Properties predicted by machine learning for materials that may not exist (not simulated directly)

amorphous In67Hf16S10Si7 oxide was studied in ML-r2SCAN+rVV10 (remark: a learned potential made the glass), where its mass density equals 6.6 g/cm^3.

amorphous Si56Li29Zr15 oxynitride with 48% N was studied in ML-r2SCAN+rVV10 (remark: a learned potential made the glass), where its mass density equals 3.2 g/cm^3.

Within ML-r2SCAN+rVV10, amorphous Al48Y28Hf14Si10 oxynitride with 46% N (remark: a learned potential made the glass) is found to have a mass density of 4.9 g/cm^3.

Within ML-r2SCAN+rVV10, amorphous Hf0.65Ti0.24Si0.11O2 (remark: a learned potential made the glass) is found to have a mass density of 7.4 g/cm^3.

amorphous Ta75Co13Hf7Zr5 was studied in ML-DFT (r2SCAN) (remark: a learned potential made the glass), where its mass density equals 15.0 g/cm^3.

Within ML-r2SCAN+rVV10, amorphous SiMgOxNy (Si:Mg = 67:33, O:N = 38:62) (remark: a learned potential made the glass) is found to have a mass density of 2.9 g/cm^3.

Within ML-r2SCAN+rVV10, amorphous Fe80Y20 oxide (remark: a learned potential made the glass) is found to have a mass density of 5.3 g/cm^3.

Within ML-r2SCAN+rVV10, amorphous Hf91Si6Al3 oxide (remark: a learned potential made the glass) is found to have a mass density of 8.9 g/cm^3.

amorphous B18Fe61Zr21 was studied in ML-DFT (r2SCAN) (remark: a learned potential made the glass), where its mass density equals 7.1 g/cm^3.

Within ML-r2SCAN+rVV10, amorphous Ti0.48Zr0.44La0.08O1.96 (remark: a learned potential made the glass) is found to have a mass density of 4.9 g/cm^3.

Within ML-r2SCAN+rVV10, amorphous Sn55W32Ga13 oxide (remark: a learned potential made the glass) is found to have a mass density of 6.3 g/cm^3.

amorphous Zr0.73Zn0.27O1.73 was studied in ML-r2SCAN+rVV10 (remark: a learned potential made the glass), where its mass density equals 5.5 g/cm^3.

amorphous Zr0.65Te0.35O2 was studied in ML-r2SCAN+rVV10 (remark: a learned potential made the glass), where its mass density equals 5.4 g/cm^3.

amorphous YAlOxNy (Y:Al = 84:16, O:N = 55:45) was studied in ML-r2SCAN+rVV10 (remark: a learned potential made the glass), where its mass density equals 4.8 g/cm^3.

amorphous Sn0.66Si0.22W0.12O2.12 was studied in ML-r2SCAN+rVV10 (remark: a learned potential made the glass), where its mass density equals 5.6 g/cm^3.

amorphous Zr47Zn32Hf21 oxide was studied in ML-r2SCAN+rVV10 (remark: a learned potential made the glass), where its mass density equals 6.5 g/cm^3.

amorphous Ca0.38Si0.36Al0.26O1.49 was studied in ML-r2SCAN+rVV10 (remark: a learned potential made the glass), where its mass density equals 2.8 g/cm^3.

Within ML-r2SCAN+rVV10, amorphous Al54Na27Si19 oxide (remark: a learned potential made the glass) is found to have a mass density of 2.6 g/cm^3.

amorphous Zr0.68Ti0.32O2 was studied in ML-r2SCAN+rVV10 (remark: a learned potential made the glass), where its mass density equals 5.1 g/cm^3.

amorphous Mg62B22Al16 was studied in ML-DFT (r2SCAN) (remark: a learned potential made the glass), where its mass density equals 2.2 g/cm^3.

amorphous Ta0.56La0.4Ti0.04O2.08 was studied in ML-r2SCAN+rVV10 (remark: a learned potential made the glass), where its mass density equals 7.2 g/cm^3.

Within ML-r2SCAN+rVV10, amorphous Sn0.62Zn0.28In0.1O1.67 (remark: a learned potential made the glass) is found to have a mass density of 6.4 g/cm^3.

amorphous Hf32La31Zr21Ti16 oxide was studied in ML-r2SCAN+rVV10 (remark: a learned potential made the glass), where its mass density equals 6.7 g/cm^3.

Within ML-r2SCAN+rVV10, amorphous Zr96Al4 oxynitride with 72% N (remark: a learned potential made the glass) is found to have a mass density of 5.5 g/cm^3.

amorphous Ta0.54Y0.39Hf0.07O2.075 was studied in ML-r2SCAN+rVV10 (remark: a learned potential made the glass), where its mass density equals 7.2 g/cm^3.

Within ML-r2SCAN+rVV10, amorphous HfAlZrSiOxNy (Hf:Al:Zr:Si = 66:14:12:8, O:N = 80:20) (remark: a learned potential made the glass) is found to have a mass density of 8.0 g/cm^3.

amorphous Zr45Ta42Si13 oxide was studied in ML-r2SCAN+rVV10 (remark: a learned potential made the glass), where its mass density equals 6.1 g/cm^3.

amorphous Fe48Bi35Nb17 oxide was studied in ML-r2SCAN+rVV10 (remark: a learned potential made the glass), where its mass density equals 6.6 g/cm^3.

amorphous In0.62Si0.3Hf0.08O1.69 was studied in ML-r2SCAN+rVV10 (remark: a learned potential made the glass), where its mass density equals 5.8 g/cm^3.

Within ML-r2SCAN+rVV10, amorphous W0.75Ge0.25O2.75 (remark: a learned potential made the glass) is found to have a mass density of 5.0 g/cm^3.

amorphous Pt oxynitride with 37% N was studied in ML-r2SCAN+rVV10 (remark: a learned potential made the glass), where its mass density equals 9.3 g/cm^3.

amorphous Al64Cr36 oxide was studied in ML-r2SCAN+rVV10 (remark: a learned potential made the glass), where its mass density equals 3.8 g/cm^3.